Estimates, from a fitted model

# ML-estimated compression modulus [GPa]; ML-estimated melting point [K]; ML-estimated polycrystalline shear modulus [GPa]; ML-estimated coefficient of thermal conductivity [W/(m K)]; ML-estimated highest phonon frequency [cm^-1]
Fe0.68Mn0.32, 135 1600 80 17.8 310
MgGa2Te4 (Fd-3m), 33.3 1100 16 1.75 260
rhombohedral Sb0.2As0.8 (No. 166), 46.4 880 30 3.00 230
SnBr3, 11.1 380 5.6 0.63 230
Rb2W2O7 (rubidium ditungstate), 54 1100 31 1.45 960
Al5Zn6 (C2/c), 80 720 36 71 310
Dy1 Ge2 Pd2, 122 1600 39 21.9 260
FeBi2O4, 55 1200 26 1.93 630
Co0.1Fe0.9O, 159 1500 53 3.63 540
triclinic F1 O12 P3 Zn5 (No. 2), 91 1400 40 2.24 1200
PdSi2, 139 1200 47 29.5 360
Tl2Se3 (thallium(III) selenide), 22.2 650 9 0.54 220
Ge1 Se3 Sr1, 34.5 1100 17 0.84 310
Mg0.2Cd0.8SiO3, 125 1600 53 2.97 1000
BaSb2F10, 29.0 730 17 1.07 620
Ag1 Al1 Sb2, 58 840 24 21.9 250
Ba1 Mn2 O4, 111 1700 57 2.29 700
Al1 Cr1 Cu2, 116 1300 52 39.8 290
Au1 Ga1 Hf2, 153 1800 57 15.5 190
Al0.56Ga0.44AsO4, 35.5 1100 24 4.66 1000
La6 N5, 99 2000 43 7.0 400
Be3As2, 83 1800 55 16.2 600
Ni1 Re2, 316 2300 160 39.9 240
Nd1 O3 Sm1, 143 2500 65 2.08 580